Estimates from a network trained on simulations for materials that may not exist (not calculations)

Compound & Space group & Method & Reflectivity at 633 nm [%] \\
\hline
SnAl4Ba2Ge3 & P-4m2, tetragonal & ML-r2SCAN & 53 \\
InAu3Y4 & P4/mmm, tetragonal & ML-r2SCAN & 47 \\
Be2Ru & P63/mmc, hexagonal & ML-r2SCAN & 65 \\
Cu2SrAs2 & I4/mmm, tetragonal & ML-r2SCAN & 47 \\
In8AgY2 & P4/mmm, tetragonal & ML-r2SCAN & 70 \\
GaSr & C2/m, monoclinic & ML-r2SCAN & 53 \\
GaZnTi2 & Fm-3m, cubic & ML-r2SCAN & 50 \\
Ag2Cr3VAl6 & Cm, monoclinic & ML-r2SCAN & 54 \\
Mg5InSiSb6Ru8 & Pm, monoclinic & ML-r2SCAN & 46 \\
GaWLa2 & P4/mmm, tetragonal & ML-r2SCAN & 59 \\
Li2GaNi7 & P-1, triclinic & ML-r2SCAN & 65 \\
Pt6HfFe2 & C2/m & ML-r2SCAN & 61 \\
Ga4Ir4Zr3 & Immm, orthorhombic & ML-r2SCAN & 53 \\
Sn15Ag5Ni3ScY9 & I23, cubic & ML-r2SCAN & 53 \\
ZnNi3 & Cmmm, orthorhombic & ML-r2SCAN+rVV10 & 66 \\
Zr2AuF3 & Imm2 & ML-r2SCAN & 37 \\
ZrN2Pt & P4/mmm, tetragonal & ML-r2SCAN & 40 \\
Ga3NiZr2 & Cm, monoclinic & ML-r2SCAN & 48 \\
TiPtAl2 & Fm-3m & ML-r2SCAN & 50 \\
Al8Mn4Nd & I4/mmm, tetragonal & ML-r2SCAN & 53 \\
Ti8Sr8C9 & P4/nmm, tetragonal & ML-r2SCAN & 35 \\
BiAg2Te3 & Cmcm, orthorhombic & ML-r2SCAN+rVV10 & 55 \\
BaMg6Zn2 & P4/mmm & ML-r2SCAN & 76 \\
Sn2ScTe3 & Immm, orthorhombic & ML-r2SCAN+rVV10 & 58 \\
Bi2In5 & C2/m, monoclinic & ML-r2SCAN+rVV10 & 77 \\
Cr24Hf4SiGeP14 & Fddd, orthorhombic & ML-r2SCAN & 52 \\
Mg2Rh3As & R-3m & ML-r2SCAN & 62 \\
Ga4In4Sc5Y5I2 & R-3m, rhombohedral & ML-r2SCAN & 52 \\
IrCu4Zn & Cmmm & ML-r2SCAN & 63 \\
Y2V2GeAs & I4132 & ML-r2SCAN & 47 \\
Au3Pd2Ni & Pmmn & ML-r2SCAN & 64 \\
PdIr5Nb2 & Amm2, orthorhombic & ML-r2SCAN & 57 \\